None of the values below was calculated or measured; each is a machine-learned estimate of what the named method would yield. Some random noise has been added.

For the binding energy (positive if they attract) (between neutral defects) of a defect pair of zinc replacing titanium and vanadium replacing titanium in anatase TiO₂, ML-DFT-HSE06 yields 3.4 eV.
Based on ML-DFT-HSE06, the pair binding energy for F on the Mo sublattice paired with Li at a site normally held by Te at nearest-neighbour distance in single-layer MoTe<sub>2</sub> (remark: all defects neutral) is estimated at about 3.01 eV.
If ML-DFT-HSE06 is used for the Ag–Na complex (Ag_Sr–Na_i) in antiferrodistortive strontium titanium oxide, the resulting binding energy (positive if they attract) (between neutral defects) is 4.0 eV.
The Eb for neutral defects (energy cost of separating the pair) obtained with ML-DFT-HSE06 for the Cr_i–Bi_Hf pair in ferroelectric orthorhombic hafnium(IV) oxide is 2.0 eV.
The ML-DFT-HSE06 result for the binding energy Eb for neutral defects (energy cost of separating the pair) of Te on S's site next to interstitial Fe in 2H-WS2 (P63/mmc) is -0.2 eV.
In the ML-DFT-HSE06 description of an interstitial manganese atom neighboring tin-site gallium in tetragonal SnO, the Eb for neutral defects (energy released on pairing) is 1.5 eV.
For the V_Sc–Cu_i pair in cubic scandium(III) oxide (Ia-3, no. 206), we find the ML-DFT-HSE06 binding energy for neutral defects (energy released on pairing) to be about 7.0 eV.
Result for a defect pair in single-layer MoS<sub>2</sub> with an added Na atom on top of the layer next to Au occupying one Mo site, ML-DFT-HSE06 level, neutral-pair binding energy (positive when the pair is more stable than its separate neutral parts): about 2.1 eV.
As for the barium-vacancy pair (Ba_N–v_O) in sinoite (Si2N2O), the E_bind (neutral defects, positive = bound) with ML-DFT-HSE06 comes out at 3.30 eV.
